# Properties predicted by machine learning for real and hypothetical materials (not simulated directly)

Calculations on a-Ge5Se24Te71 with ML-r2SCAN+rVV10 (remark: a learned potential made the glass) yield a formation energy of 0.1 eV per atom. With ML-r2SCAN+rVV10, we obtain for amorphous Si62P26Li12 oxide (remark: a learned potential made the glass) a formation energy of -2.7 eV per atom. With ML-r2SCAN+rVV10, we obtain for amorphous Ge59Si14S27 (remark: a learned potential made the glass) a formation energy of -0.1 eV per atom. With ML-r2SCAN+rVV10, we obtain for a-In2O3-Ga2O3-GeO2 (19 mol% Ga2O3 and 9.5 mol% GeO2, balance In2O3) (remark: a learned potential made the glass) a formation energy of -1.8 eV per atom. With ML-r2SCAN+rVV10, we obtain for a-As13Ga9Ge31Se47 (remark: a learned potential made the glass) a formation energy of -0.2 eV per atom. Calculations on B9Cu73P11Si7 metallic glass with ML-r2SCAN (remark: a learned potential made the glass) yield a formation energy of 0.0 eV per atom. With ML-r2SCAN+rVV10, we obtain for amorphous B50Ta25Mo25 oxynitride with 10% N (remark: a learned potential made the glass) a formation energy of -2.5 eV per atom. With ML-r2SCAN+rVV10, we obtain for amorphous Ta54Ti35Zr11 oxide (remark: a learned potential made the glass) a formation energy of -3.2 eV per atom. Calculations on a-Cu12Pb14Se74 with ML-r2SCAN+rVV10 (remark: a learned potential made the glass) yield a formation energy of -0.1 eV per atom. Calculations on amorphous Y66La34 oxide with ML-r2SCAN+rVV10 (remark: a learned potential made the glass) yield a formation energy of -3.7 eV per atom. Calculations on amorphous Hf35Si33Al32 oxide with ML-r2SCAN+rVV10 (remark: a learned potential made the glass) yield a formation energy of -3.3 eV per atom. Calculations on amorphous Si41C59 at 2.380 g/cm³ with ML-r2SCAN+rVV10 (remark: a learned potential made the glass) yield a formation energy of 0.4 eV per atom. Calculations on a-Al61N32O7 (density 2.788 g/cm³) with ML-r2SCAN+rVV10 (remark: a learned potential made the glass) yield a formation energy of -1.2 eV per atom. With ML-r2SCAN+rVV10, we obtain for a-Bi2O3-TiO2-WO3 (33.3 mol% Bi2O3 and 21.3 mol% WO3, balance TiO2) (remark: a learned potential made the glass) a formation energy of -2.3 eV per atom. With ML-r2SCAN+rVV10, we obtain for a-Si0.47C0.33H0.2 (density 1.914 g/cm³) (remark: a learned potential made the glass) a formation energy of 0.2 eV per atom. Calculations on amorphous Al29Sn25Hf25Zn21 oxide with ML-r2SCAN+rVV10 (remark: a learned potential made the glass) yield a formation energy of -2.7 eV per atom. With ML-r2SCAN+rVV10, we obtain for a-Si0.86Mg0.14OxNy (N/(N+O) = 0.62) (remark: a learned potential made the glass) a formation energy of -1.7 eV per atom. Calculations on amorphous Ni85Y15 with ML-r2SCAN (remark: a learned potential made the glass) yield a formation energy of -0.1 eV per atom. Calculations on Al13B24Fe55Hf8 metallic glass with ML-r2SCAN (remark: a learned potential made the glass) yield a formation energy of -0.1 eV per atom. Calculations on amorphous Co53Hf33Al14 oxynitride with 13% N with ML-r2SCAN+rVV10 (remark: a learned potential made the glass) yield a formation energy of -2.5 eV per atom. With ML-r2SCAN+rVV10, we obtain for a-Si0.49N0.34H0.17 (density 2.178 g/cm³) (remark: a learned potential made the glass) a formation energy of -0.5 eV per atom. With ML-r2SCAN+rVV10, we obtain for amorphous B2O3-doped SiO2 (14.9 mol% B2O3) (remark: a learned potential made the glass) a formation energy of -2.9 eV per atom. With ML-r2SCAN+rVV10, we obtain for a-Ag4Ge44Se25Te27 (remark: a learned potential made the glass) a formation energy of 0.0 eV per atom. With ML-r2SCAN, we obtain for B16Co68Fe10Zr6 metallic glass (remark: a learned potential made the glass) a formation energy of 0.0 eV per atom.